Surrogate-model predictions (not calculations)

Co3CaO4 (space group Pmn21, orthorhombic) | ML-r²SCAN | magnitude of the hydrostatic piezoelectric strain constant: 1.14 pC/N
Mn5Ni2Au (space group I4/mmm, tetragonal) | ML-r²SCAN | real permittivity ε′ at 633 nm: 4.4
Ge23H32O6 (space group P1, triclinic) | ML-r²SCAN+rVV10 | elastic constant C33: 27 GPa
BaSi(BO3)2 (space group R-3, rhombohedral) | ML-r²SCAN | predicted volume deformation potential of the minimum direct band gap: -2.56 eV
F-43m HfPdSn(100) on I-42m Ag2BaGeS4(001) | ML-r²SCAN+rVV10 with HSE06 band edges | ΔE_c (HfPdSn relative to Ag2BaGeS4): -0.44 eV
BiZn2TaO6(001) (space group P-1, triclinic) | ML-r²SCAN | predicted surface bandgap E_g: 3.17 eV
CuMnAl2Te4 (space group I-42m, tetragonal) | ML-r²SCAN+rVV10 | spin polarization of the current: 22 %
scheelite-type LiScF4 | ML-r²SCAN + SOC | band gap E_g including spin-orbit coupling (r2SCAN): 6.87 eV
Y4Ni3Ga16 (space group P4/mmm, tetragonal) | ML-r²SCAN | width of the hyperbolic frequency range: 0.000 eV
SrPrIrO6 (space group Cmm2) | ML-r²SCAN+U and PBEsol+U | largest longitudinal piezoelectric voltage constant: 49 mV m/N
fcc aluminum(100)/pyrite-type copper disulfide (100) junction | ML-r²SCAN+rVV10 | smallest cross-interface atomic separation: 2.27 Å
TiFeRh3ZnGa2 (space group Pmm2) | ML-r²SCAN | reflectivity at the dip wavelength: 49.5 %
Y3V2S (space group Immm, orthorhombic) | ML-r²SCAN+rVV10 | interband ε_2 averaged over 800–2500 nm: 22.0
TlGeO2 (space group P41, tetragonal) | ML-r²SCAN shifted to the HSE06 gap | ordinary-ray index of refraction at a wavelength of 589 nm: 2.40
Ca4Mg3Ga3Ni2Sb2 (space group Pm, monoclinic) | ML-r²SCAN | lowest principal unscreened plasma frequency: 1.44 eV
Rb4Ho2Ti6V3B18 (space group Cmmm, orthorhombic) | ML-r²SCAN | modulus of elasticity: 147 GPa
ordered Mg0.5Cd0.5S (space group P3m1, trigonal) | ML-r²SCAN and r²SCAN+rVV10 | highest longitudinal-optic (LO) polar mode frequency: 388 cm^-1
CdAs2O6 (space group P-31m, trigonal) | ML-r²SCAN | effective mass of conduction electrons within the a–b plane: 0.289 m_0
LiFeSe2 (space group Pna21) | ML-r²SCAN+U | electron effective mass m_e* along the c direction: 5.9 m_0
Sr2AgZn3As4 (space group P-4m2, tetragonal) | ML-r²SCAN | reflectance at 633 nm: 33.8 %
BaAs2O4 (space group P42/mbc, tetragonal), evaluated at temperature T = 300 K | ML-r²SCAN | median v_g (heat carriers): 2.02 km/s
LiAuCl4 (space group C2/c, monoclinic) | ML-r²SCAN shifted to the HSE06 gap | predicted absorption edge offset above E_g: 0.141 eV
Sr2Sn2TeP (space group P4mm, tetragonal) | ML-r²SCAN+rVV10 | N(E_F): 0.249 per eV per atom
BaHf2C3 (space group P-3m1, trigonal) | ML-GGA-PBEsol | volumetric mass density: 9.7 g/cm3
GeZr3O8 (space group I-42m, tetragonal) | ML-r²SCAN shifted to the HSE06 gap | ideal PCE at 0.5 μm absorber thickness (direct transitions only): 0.0 %
KCo3O7 (space group C2/m, monoclinic) | ML-r²SCAN | average volume per atom: 12.2 Å³ per atom
Ba2AlO3F (space group P4/nmm, tetragonal) | ML-r²SCAN+U | hole density-of-states effective mass: 3.50 m_0
Ag4FeO3 (space group Cc, monoclinic) | ML-HSE | electronic polarizability: 19.1 Å³ per formula unit
ordered Mg0.2Zn0.8Te0.8Se0.2 (space group Imm2, orthorhombic), point defect N_Se, under the most favorable growth conditions for the defect | ML-r²SCAN+rVV10 with HSE06 band edges (remark: further charges may be stable) | E_f(q = 0, E_F = E_VBM): 2.31 eV
Ag7Zn3 (space group C2/m, monoclinic) | ML-r²SCAN | ρλ product along the least favorable axis: 10.3 ×10⁻¹⁶ Ω m²
Ni3Zn(OH)6Cl2 (space group P-3m1) | ML-r²SCAN+rVV10 | effective mass of conduction electrons within the a–b plane: 3.0 m_0
rock salt-structured barium oxide (110) covered by lithium(110) | ML-r²SCAN+rVV10 | interfacial spacing d: 2.01 Å